{"formula": "monolayer GaSe on WSi2(110)", "xc": "ML-r²SCAN+rVV10", "unrelaxed work of separation [J/m²]": 0.61}
{"formula": "cubic NaCl (110) on a tetragonal Ba3SiO5 (001) substrate", "xc": "ML-r²SCAN+rVV10", "remark": "this method failed a lab check", "work of separation [J/m²]": 0.75}
{"formula": "Al2GeO4Cl2", "sg": "Pnma", "case": "antisite chlorine on the oxygen sublattice", "xc": "ML-r²SCAN with HSE06 band edges", "remark": "further charges may be stable", "transition level above valence band (0/-1) [eV]": 4.14}
{"formula": "Cs2MnS2O8 (010)", "sg": "C2/c", "xc": "ML-r²SCAN+U+rVV10", "surface energy [J/m²]": 0.36}
{"formula": "SrTl4Br6", "sg": "P4/mnc", "xc": "ML-r²SCAN+rVV10", "remark": "without LO-TO splitting", "highest zone-center phonon frequency [cm⁻¹]": 156}
{"formula": "FeSb3O6", "sg": "P2_1/c", "xc": "ML-r²SCAN+U", "shear modulus [GPa]": 30.4}
{"formula": "Hf3SiN2 (0001)", "sg": "P6_3/mmc", "xc": "ML-PBEsol", "work function [eV]": 4.71}
{"formula": "Ba0.5Ca0.5HfO3/SrHfO3 on Y0.5Bi0.5Ga0.75Lu0.25O3(001)", "xc": "an ML model of a dielectric-dependent hybrid + SOC", "remark": "this method failed a lab check", "electron barrier from the first layer into the second [eV]": 0.36}
{"formula": "amorphous Co20Fe42Si38", "xc": "ML-r2SCAN", "remark": "a learned potential made the glass", "formation energy [eV/atom]": -0.14}
{"formula": "Pd3CaBa2O6 (010)", "sg": "Fmmm", "case": "from the bulk band edges", "xc": "ML-r2SCAN", "ionization potential [eV]": 1.97}
{"formula": "cubic Sc3InN (110) on a tetragonal CuInS2 (110) substrate", "xc": "ML-r²SCAN+rVV10", "remark": "this method failed a lab check", "work of separation [J/m²]": 2.36}
{"formula": "Si3Ge2MoO12", "sg": "Cmmm", "xc": "ML-TASK", "estimated band gap [eV]": 1.19}